Estimated by a model fitted to DFT

1. InGaZnO4 [P2/m], (O(In)–Sn(Ga)) defect complex, long-range-ordered alloy: estimated HSE06 hybrid DFT binding energy Eb (O(In)× + Sn(Ga)• ⇌ (O(In)–Sn(Ga))•, positive means attraction) 0.24 eV
2. cassiterite (SnO2), (Mg(Sn)–v(O)) defect complex: surrogate HSE06 hybrid DFT binding energy Eb (neutral defects, positive means attraction) 5.06 eV
3. wurtzite AlN [P63mc], Be on Al's site next to P on Al's site: surrogate HSE06 hybrid DFT (remark: shallow levels aren't counted) charge-state transition level (+/-) referenced to the VBM 4.4 eV
4. zinc-blende AlAs [F-43m], Sc on Al's site next to a vacancy of As: surrogate HSE06 hybrid DFT (remark: shallow levels aren't counted) charge-state transition level (0/-) referenced to the VBM 1.27 eV
5. wurtzite ZnO [P63mc], vacancy of Zn next to interstitial Be: estimated HSE06 hybrid DFT binding energy Eb (neutral defects, positive means attraction) 7.38 eV
6. zinc-blende GaAs [F-43m], (As(Ga)–v(As)) defect complex: surrogate HSE06 hybrid DFT binding energy Eb (p-type limit, EF = Ev, positive means attraction) 0.34 eV
7. HfZrO4 [Pc], B on Hf's site next to Li on Hf's site, an ordered alloy: estimated HSE06 hybrid DFT binding energy Eb (B(Hf)× + Li(Hf)× ⇌ (B(Hf)–Li(Hf))×, positive means attraction) 1.48 eV
8. alpha-Al2O3 [R-3c], Hf on Al's site next to interstitial Ni: ML-estimated HSE06 hybrid DFT (remark: shallow levels aren't counted) charge-state transition level (4+/3+) referenced to the VBM 0.31 eV
9. 2H-WSe2, (Cl(Se)–In(W)) defect complex: ML-predicted HSE06 hybrid DFT (remark: shallow levels aren't counted) charge-state transition level (0/-) referenced to the VBM 0.16 eV
10. bulk 2H-WS2 [P63/mmc], P(i) diffusion, q=0: surrogate r2SCAN meta-GGA migration barrier 0.93 eV
11. cubic BAs [F-43m], (Be(B)–Ti(B)) defect complex: surrogate HSE06 hybrid DFT binding energy Eb (Be(B)′ + Ti(B)• ⇌ (Be(B)–Ti(B))×, positive means attraction) 0.58 eV
12. HfO2 [Pca21], (As(O)–Re(Hf)) defect complex: ML-HSE06 hybrid DFT (remark: shallow levels aren't counted) charge-state transition level (-/2-) referenced to the VBM 4.68 eV
13. β-Si3N4 [P63/m], (v(N)–v(N)) defect complex: estimated HSE06 hybrid DFT binding energy Eb (v(N)• + v(N)• ⇌ (v(N)–v(N))••, positive means attraction) -0.17 eV
14. cuprite (Cu2O), (Mg(Cu)–Sr(Cu)) defect complex: surrogate HSE06 hybrid DFT binding energy Eb (Mg(Cu)• + Sr(Cu)• ⇌ (Mg(Cu)–Sr(Cu))••, positive means attraction) -0.09 eV
15. β-Ga2O3 [C2/m], Mn(i) diffusion, q=+4: ML-estimated r2SCAN meta-GGA migration barrier 1.14 eV
16. 4H-SiC [P63mc], C on Si's site next to interstitial K: ML-estimated HSE06 hybrid DFT binding energy Eb (neutral defects, positive means attraction) 0.49 eV
17. rutile TiO2, (F(O)–I(O)) defect complex: ML-HSE06 hybrid DFT binding energy Eb (neutral defects, positive means attraction) 0.13 eV
18. wurtzite BeO [P63mc], (B(Be)–Cl(i)) defect complex: estimated HSE06 hybrid DFT (remark: shallow levels aren't counted) charge-state transition level (+/0) referenced to the VBM 4.76 eV
19. diamond cubic Si, (N(Si)–Pd(Si)) defect complex: ML-HSE06 hybrid DFT (remark: shallow levels aren't counted) charge-state transition level (+/0) referenced to the VBM 0.42 eV
20. diamond (C), C vacancy next to a vanadium interstitial defect: surrogate HSE06 hybrid DFT binding energy Eb (EF = Ev + Eg/2, positive means attraction) 7.56 eV
21. bixbyite In2O3, (Sc(In)–C(i)) defect complex: surrogate HSE06 hybrid DFT binding energy Eb (neutral defects, positive means attraction) 0.42 eV
22. MgO [Fm-3m], N on O's site next to interstitial C: surrogate HSE06 hybrid DFT binding energy Eb (EF = Ev + Eg/2, positive means attraction) 2.29 eV
23. monoclinic ZrO2 [P21/c], (N(O)–Na(i)) defect complex: surrogate HSE06 hybrid DFT binding energy Eb (N(O)•••• + Na(i)• ⇌ (N(O)–Na(i))•••••, positive means attraction) -0.31 eV
24. hexagonal GeO2, (v(O)–Li(i)) defect complex: ML-HSE06 hybrid DFT (remark: shallow levels aren't counted) charge-state transition level (+/-) referenced to the VBM 4.75 eV
25. GaSb [F-43m], Ca migration by the interstitial mechanism, zinc-blende, charge +2: surrogate r2SCAN meta-GGA migration barrier 1.27 eV
26. 2H-MoS2 [P63/mmc], Hf on Mo's site next to Na on Mo's site: ML-predicted HSE06 hybrid DFT (remark: shallow levels aren't counted) charge-state transition level (-/2-) referenced to the VBM 0.5 eV
27. garnet Y3Al5O12 [Ia-3d], Sb(i) diffusion, q=+5: ML-predicted r2SCAN meta-GGA migration barrier 2.01 eV
28. cubic Y2O3, Zr dopant on an Y site next to a vanadium interstitial defect: estimated HSE06 hybrid DFT binding energy Eb (Zr(Y)• + vanadium(i)× ⇌ (Zr(Y)–vanadium(i))•, positive means attraction) 0.34 eV
29. zinc-blende GaP, (v(P)–v(P)) defect complex: estimated HSE06 hybrid DFT (remark: shallow levels aren't counted) charge-state transition level (2+/0) referenced to the VBM 0.69 eV
30. zinc-blende InP [F-43m], Ga on In's site next to N on P's site: ML-predicted HSE06 hybrid DFT binding energy Eb (p-type limit, EF = Ev, positive means attraction) -0.11 eV
31. sinoite (Si2N2O), (Be(Si)–v(O)) defect complex: ML-predicted HSE06 hybrid DFT binding energy Eb (p-type limit, EF = Ev, positive means attraction) 2.07 eV
32. alpha-GaN, (Cd(Ga)–K(i)) defect complex: estimated HSE06 hybrid DFT (remark: shallow levels aren't counted) charge-state transition level (+/0) under the CBM 3.15 eV